Surrogate-model predictions

ML-r2SCAN gives Se_Si with a neighbouring V_Si in C54 TiSi2 a rate-limiting migration barrier of 1.05 eV. ML-predicted HSE06 predicts that Si migration by the interstitial mechanism in GaP (F-43m) (zinc-blende, charge +2) has a hopping barrier for long-range diffusion of 1.25 eV. surrogate HSE06 predicts that Ga on the Ti sublattice and the Ag-on-Ti substitution on neighbouring sites in rutile TiO2 (P42/mnm) has a binding energy evaluated at the host's own trapped hole's level of 0.41 eV. ML-predicted HSE06 predicts that one In atom in place of a host Y atom directly beside F substituting for O in cubic Y2O3 (Ia-3) (remark: shallow levels aren't counted) has a ε(+1/-1) referenced to the valence band edge of 4.7 eV. ML-predicted HSE06 gives a complex of substitutional carbon on the silicon sublattice and a Te_O substitution in α-quartz SiO2 (P3221) (remark: shallow levels aren't counted) a transition level above valence band (+1/0) of 2.16 eV. ML-HSE06 predicts that P on Ga's site next to Si on As's site in zinc-blende GaAs has a binding energy with pair and constituents neutral of 1.62 eV. ML-HSE06 predicts that oxygen substituting for nitrogen paired with a manganese atom at an interstitial site in w-AlN has a binding energy (positive if they attract) (O_N(-1) + Mn_i(0) → O_N–Mn_i(-1)) of 1.11 eV. surrogate HSE06 predicts that substitutional Ag on the Ga site paired with a single Fe atom replacing In at nearest-neighbour distance in CuAu-I ordered InGaAs2 (P-4m2) (an ordered alloy) has a charge-neutral pair binding energy of 0.25 eV. surrogate HSE06 predicts that In on Si's site next to interstitial O in β-Si3N4 has a binding energy (Fermi level at the valence band's top) of 0.77 eV. surrogate HSE06 predicts that the Cr_C-S_C complex in diamond has a binding energy of the pair in charge state 0 of 2 eV. ML-HSE06 gives the Al_Zn-V_Se pair in zinc-blende ZnSe (remark: shallow levels aren't counted) an energy of the +3/+1 transition above the valence band top of 0.98 eV. ML-estimated HSE06 gives the Be_Si-Hf_Si pair in sinoite (Si2N2O) a fixed-charge binding energy (q = -2) of 0.35 eV.